Formula	Space group	System	Method	Remark	Result
film of hexagonal BN(0001) on LaNbO₄(110)	-	-	ML-r2SCAN+rVV10 with HSE06 band edges	-	valence band offset of BN with respect to LaNbO₄ -0.66 eV
BaF₂(111) covered by In(110), lattice match 2	-	-	ML-r2SCAN+rVV10 with HSE06 band edges	this method failed a lab check	E_c − E_F at the interface 3.06 eV
Ni9Sn2Bi	P4/mmm	-	ML-r²SCAN	-	plasma energy 2.49 eV
a-ZrO₂ with a crystalline Y₃TiN₄ overlayer, with 4.5 O/nm² at the interface	-	-	ML-r²SCAN	a learned potential made the glass	rigid work of separation 4.82 J m-2
NaBaScWO6	F-43m	-	ML-r²SCAN	-	shear modulus of elasticity 92 GPa
non-crystalline Si₀.₃₇As₀.₃₇Te₀.₂₆	-	-	ML-r2SCAN with HSE06's shift	a learned potential made the glass; this method failed a lab check	predicted Tauc band gap 1.04 eV
non-crystalline Ag–Se–S (40 at.% Ag, 30 at.% Se and 30 at.% S)	-	-	ML-r2SCAN with HSE06's shift	a learned potential made the glass; this method failed a lab check	predicted Tauc band gap 0.91 eV
GaN	P6₃mc	C substitutional on N	ML-r²SCAN	further charges may be stable	(0/-1) thermodynamic transition level above the valence band edge 0.84 eV
F-43m InP(100) on Ia-3 Mg3P2(110)	-	-	ML-r2SCAN+rVV10	this method failed a lab check	work of separation W_sep 1.29 J m-2
ZnPd₆Cu	P4/mmm	-	ML-r²SCAN	-	bulk resistivity at room temperature 11.3 μΩ·cm
Na₂CaSiO₄(100)	I4̄2m	from the bulk band edges	ML-HSE06	-	ionization energy 7.29 eV
Sc₂IrO₆(110)	P4₂/mnm	from the bulk band edges	ML-HSE06	-	ionization energy 7.79 eV